Surrogate-model predictions

According to surrogate r2SCAN+rVV10, a Mo(100)/AlGaAs2(001) [zincblende (100)] stack (remark: this method failed a lab check: work of separation) has a W_sep of 2.78 J m⁻².

At the surrogate r2SCAN+rVV10 level, a CuGaTe2(110)/Ag2O(110) stack shows a W_sep of 0.88 J m⁻².